Rough figures, taken from calculations and perturbed at random.

We consider the Zn$_{0.0625}$Mg$_{0.9375}$S$_{0.75}$Se$_{0.25}$/Al$_{0.3125}$Ga$_{0.6875}$As$_{0.875}$P$_{0.125}$ heterojunction, (110) orientation, at the in-plane lattice constant of Ge (remark: this method failed a lab check: barrier for electrons), for which the approximate HSE06 with spin–orbit coupling conduction band discontinuity ΔE$_{c}$ (positive if higher in Al$_{0.3125}$Ga$_{0.6875}$As$_{0.875}$P$_{0.125}$) is -0.02 eV.
For a nearest-neighbor C$_{O}$–Ta$_{Hf}$ pair in monoclinic ordered Hf$_{0.5}$Zr$_{0.5}$O$_{2}$ (#7, alloy in an ordered configuration) (remark: some electrons of C_O–Ta_Hf(-5) may be the host's own; some electrons of Ta_Hf(-3) may be the host's own), the approximate PBE0 binding energy of the complex for C$_{O}$′′ + Ta$_{Hf}$′′′ ⇌ (C$_{O}$-Ta$_{Hf}$)′′′′′ (positive means attraction) is -0.5 eV.
The approximate HSE06 number for the energy barrier for three-dimensional migration of diffusion of Ti-site Sc via Ti vacancies in rutile titania (#136, charge state -5) (remark: The guest and the vacancy have formal charges of one sign, so they may repel, and be kept together only by the definition) is 2.20 eV.
Approximate r²SCAN | a nearest-neighbor F$_{O}$–Sr$_{La}$ pair in rhombohedral perovskite LAO | lowest energy found relative to the nearest-neighbour configuration for defects 4.64 Å apart in charge state 0 | 0.5 eV
The approximate PBE0 result for the binding energy of the complex for F$_{O}^{•}$ + V$_{Ge}$′ ⇌ (F$_{O}$-V$_{Ge}$)$^{×}$ (positive means attraction) of a nearest-neighbor F$_{O}$–V$_{Ge}$ pair in argutite (germania) (remark: the host may rearrange around F_O–v_Ge(0); F_O–v_Ge can rearrange into a lower defect; the host may rearrange around v_Ge(-1); v_Ge can rearrange into a lower defect) is about 1.9 eV.
Using approximate HSE06, we find that the metastable (+/0) thermodynamic transition level above the valence band edge for a nearest-neighbor Si$_{C}$–N$_{i}$ pair in 4H-silicon carbide (remark: Si_C–N_i(0) is lower with its parts further apart; Si_C–N_i can rearrange into a lower defect) is about 2.14 eV.
This section concerns a nearest-neighbor Ca$_{Y}$–Hf$_{Y}$ pair in cubic yttria (#206), whose binding energy of the complex for Ca$_{Y}$′ + Hf$_{Y}^{×}$ ⇌ (Ca$_{Y}$-Hf$_{Y}$)′ (positive means attraction) in approximate PBE0 is about 0.3 eV.
The (3−/4−) thermodynamic transition level below the conduction band edge for a nearest-neighbor Mg$_{Si}$–Mg$_{Si}$ pair in 4H-silicon carbide (remark: Mg_Si–Mg_Si(-4) may not be converged; Mg_Si–Mg_Si can rearrange into a lower defect), according to approximate HSE06, is 0.5 eV.
System: Ru diffusing interstitially in zincblende zinc sulphide (#216, charge state 0, unpaired electrons: 2); functional: approximate HSE06; energy barrier for three-dimensional migration: about 0.46 eV.
The approximate r²SCAN result for the segregation energy per defect of a Σ3(112) grain boundary in Cu with C in hole 1 and C in hole 2 is about 0.19 eV.
The short answer is that the approximate r2SCAN+rVV10 with HSE06 band edges valence band discontinuity ΔE$_{v}$ (positive if higher in AgGaS$_{2}$) for I-42d AgGaS2(101) on Ia-3 Pr2O3(100) (remark: 4f levels left out) is 0.8 eV.
For a system consisting of a nearest-neighbor Ga$_{Al}$–H$_{i}$ pair in alpha-aluminum oxide (remark: some electrons of Ga_Al–H_i(-2) may be the host's own), the approximate HSE06 (−/2−) thermodynamic transition level below the conduction band edge is about 0.1 eV.
